Within ML-RPBE, the (11-1) surface of Au3Ni4CrO8 (space group C2/m) is found to have an adsorption energy of N by RPBE of 2.0 eV.
The (110) facet of Ag₄Pt₂Zn (space group I4/mmm) was studied in ML-RPBE, where its adsorption energy of C by RPBE equals 3.3 eV.
Within ML-RPBE, the (100) surface of CsNi2Rh2O8 (space group P42/m) is found to have an adsorption energy of N by RPBE of 1.8 eV.
The (102) surface of Ba2Ge3O8 (space group P21) was studied in an ML model of the study of adsorption in HSE06 (starting from r²SCAN's structures), where its adsorption energy of O by HSE06 equals 2.9 eV.
Within an ML model of the study of adsorption in HSE06+D4 (starting from r²SCAN+rVV10's structures), the (021) facet of GaO₆Pd₃ (space group Cmmm) is found to have an adsorption energy of O by HSE06+D4 of 2.7 eV.
The (201) facet of B₂FeW₂ (space group P4/mbm) was studied in an ML model of the study of adsorption in HSE06+D4 (starting from r²SCAN's structures), where its adsorption energy of N by HSE06+D4 equals -1.5 eV.
The (111) facet of Cu₂Si (space group Pnma) was studied in ML-RPBE, where its adsorption energy of O by RPBE equals -0.4 eV.
Within ML-DFT (r2SCAN), the (10-11) surface of HfAgB (space group P-3m1) is found to have an adsorption energy of O by r2SCAN of -2.6 eV.
Within ML-RPBE, the (100) facet of AgMg₅Rh (space group P4/mmm) is found to have an adsorption energy of H by RPBE of -0.3 eV.
The (001) facet of Al₃C₃FeLaSi (space group P4/nmm) was studied in ML-RPBE, where its adsorption energy of C by RPBE equals 2.8 eV.
The (211̄) facet of GaIr₅Ta₄ (space group P2/m) was studied in ML-BEEF-vdW, on RPBE's structures, where its adsorption energy of H by BEEF-vdW equals -0.6 eV.
Within an ML model of the study of adsorption in HSE06+D4 (starting from r²SCAN's structures), the (101) facet of AsGe₂Mg₂P₃ (space group C2) is found to have an adsorption energy of CO by HSE06+D4 of -0.7 eV.
The (111) facet of BCNiZr (space group P4/nmm) was studied in an ML model of the study of adsorption in HSE06 (starting from r²SCAN's structures), where its adsorption energy of H by HSE06 equals -0.7 eV.
The (041) facet of Al₃Fe₄La₂ (space group Cmce) was studied in an ML model of the study of adsorption in HSE06+D4 (starting from r²SCAN's structures), where its adsorption energy of H by HSE06+D4 equals -1.0 eV.
The (112) surface of InAlAs2 (space group P-4m2) was studied in ML-RPBE, where its adsorption energy of H by RPBE equals 0.7 eV.
The (101) facet of Fe₂Si₃Y₂Zn₈ (space group P4/nmm) was studied in ML-RPBE, where its adsorption energy of CO by RPBE equals -1.3 eV.
The (101̄0) facet of AlCr₄N₃ (space group P6₃/mmc) was studied in ML-RPBE, where its adsorption energy of O by RPBE equals -1.3 eV.
Within ML-DFT (r2SCAN), the (331) facet of GeIr₂Ni (space group Fm3̄m) is found to have an adsorption energy of H by r2SCAN of -0.7 eV.
Within ML-DFT (r2SCAN), the (101) facet of CuGaTi (space group Pnma) is found to have an adsorption energy of O by r2SCAN of -2.4 eV.
Within ML-RPBE, the (110) facet of In₉Sc₂Sr (space group P4/mmm) is found to have an adsorption energy of O by RPBE of -1.2 eV.
Within an ML model of the study of adsorption in HSE06 (starting from r²SCAN's structures), the (110) facet of CoFeMnTa (space group F4̄3m) is found to have an adsorption energy of H2O by HSE06 of -0.8 eV.
Within ML-DFT (r2SCAN), the (112) facet of CaGe₂Pd₅ (space group Immm) is found to have an adsorption energy of S by r2SCAN of -1.6 eV.
Within an ML model of the study of adsorption in HSE06+D4 (starting from r²SCAN+rVV10's structures), the (011) facet of O₃ScSm (space group Ibca) is found to have an adsorption energy of O by HSE06+D4 of 2.0 eV.
Within an ML model of the study of adsorption in HSE06 (starting from r²SCAN's structures), the (103) facet of AuLaOPb (space group P4/nmm) is found to have an adsorption energy of S by HSE06 of -1.1 eV.